Predictions of a model fitted to DFT for real and hypothetical materials

NH5FeGeO2Cl2 (No. 15) by ML-r2SCAN+U+rVV10 => effective mass of electrons 5 m_e
Mg5CaP4 (No. 164) by ML-DFT-r2SCAN => effective mass of electrons 0.5 m_e
Sr3Cs15SbH3Br15 (No. 139) by ML-r2SCAN+rVV10 => effective mass of electrons 0.6 m_e
Na3Ca2IrO6 (C2/m) by ML-DFT-r2SCAN => effective mass of electrons 11 m_e
Hf3GeO8 (I-42m) by ML-DFT-r2SCAN => effective mass of electrons 1.7 m_e
Zn9As2N4 (No. 137) by ML-DFT-r2SCAN => effective mass of electrons 0.11 m_e
PaInNaCl6 (No. 163) by ML-r2SCAN+rVV10 => effective mass of electrons 33 m_e
CsCoTiS3 (P21/m) by ML-DFT-r2SCAN => effective mass of electrons 1.3 m_e
TlAg3Cs2F6 (No. 12) by ML-DFT-r2SCAN => effective mass of electrons 0.9 m_e
C10H8MnN6S2 (No. 64) by ML-r2SCAN+rVV10 => effective mass of electrons 6 m_e
Rb3TlI4 (I4/mmm) by ML-r2SCAN+rVV10 => effective mass of electrons 0.5 m_e
TlAgNpBr6 (P-31c) by ML-r2SCAN+rVV10 => effective mass of electrons 22 m_e
C28H28Cl2O8 (No. 2) by ML-r2SCAN+rVV10 => effective mass of electrons 8 m_e
LiSO3Cl (No. 12) by ML-r2SCAN+rVV10 => effective mass of electrons 1.5 m_e
ordered Sr0.5Ca0.5F2 (No. 166) by ML-DFT-r2SCAN => effective mass of electrons 0.6 m_e
InAtSe2 (No. 85) by ML-r2SCAN+rVV10 => effective mass of electrons 0.3 m_e